Q: What does ML-r2SCAN+rVV10 give for a neutral S vacancy in Sc2TiS4 [C2] (S-rich)?
A: The ΔEf is 4.52 eV.

Q: What does an ML model of the study of a defect (r2SCAN, against HSE06's band edges, with one trapped carrier's self-interaction removed) give for interstitial Zn in AlSiCN [Pmn21] (remark: further charges may be stable)?
A: The defect formation energy for a midgap Fermi level, minimized over the allowed atomic chemical potentials is 6.11 eV.

Task: estimate the ML-RPBE result for the (001) surface of ScSiO3 [C2/c].
Answer: OH adsorption energy using the revised PBE functional of Hammer, Hansen and Nørskov -0.85 eV

Q: What does ML-HSE06 hybrid DFT give for vanadium niobium sulfide (V₂NbS₄) [P3, No. 143]?
A: The estimated energy band gap is 0.53 eV.